Output of a DFT surrogate for real and hypothetical materials (not first-principles results)

| Crystal | Space group | System | Theory | Remark | Result |
|---|---|---|---|---|---|
| potassium strontium plutonium oxide (K3SrPu2O9) | Cm | V_O defect, growth conditions giving the lowest defect formation energy | ML-r²SCAN with HSE06 band edges | further charges may be stable | formation energy with the Fermi level at midgap 0.25 eV |
| LaSc3GaSiIr6Pt | Cmcm | - | ML-r2SCAN | - | predicted band gap Eg 0.00 eV |